Estimates, from a fitted model

# ML-estimated cell parameter a [Å]; ML-estimated thermal conductivity [W/m·K]; ML-estimated polycrystalline bulk modulus [GPa]; ML-estimated Debye characteristic temperature [kelvin]
RuSn2PtN2 (I-42d): 6.71 7.0 166 300
CuEuHoBaO₅ (No. 99): 4.050 3.10 109 350
Tl₀.₅Cu₄.₅Ba₂Ca₃O₁₁ (No. 123): 3.854 2.26 101 400
HfWN₂ (hafnium tungsten nitride) (No. 225): 4.311 21.9 317 460
Mg₀.₇₈Cu₀.₂₂CO₃ (No. 167): 5.980 5.0 105 610
RbMg₄As₃ (rubidium magnesium arsenide) (No. 123): 4.377 2.73 31.3 280
Ce₂₁V₈Si₁₂Bi₇ (No. 225): 9.87 1.49 67 220
Be-Hg compound Be₁₃Hg (No. 226): 9.32 55 116 820